Estimates, from a fitted model

Each compound, then its ML-estimated volume per atom V₀ [Å³]
BiOCl0.99I0.01 = 18.73
LuRe3O12 = 16.54
WLi6C2SCl3O = 15.90
EuV2NO9 = 13.84
EuInPt2 = 21.3
MnH18C6P2O8 = 9.55
Ca8Zn7O21 = 12.23
Tl6MoH8O3 = 16.28
LiTlSi = 20.3
CaH2Cl2O7 = 12.54
PrAl2.95Ga0.05B4O12 = 9.21
Tl3Mo2Br9 = 30.1
MnNiP2O7 = 11.02
ZrTl2MgS4 [C2/c] = 23.9
CaLi2ClO2 = 13.59
cubic NaSbMoO6 [#227] = 13.03
Er2Al = 25.2
LaCrSeO = 18.95
C4N4NaRbZn = 21.3
Dy1.8Y0.2Mo3H2Se2O17 = 13.15
Tb3SBr3 = 27.2
Ca2Dy2Co3Br2O8 = 14.19
PbY2PdO5 = 13.83
CuNi3HgSCl7 = 20.5